Estimated by a model fitted to DFT

1. cubic CaS (100) deposited on δ-UO3 (100): ML-r²SCAN+rVV10 interface separation energy 0.61 J/m²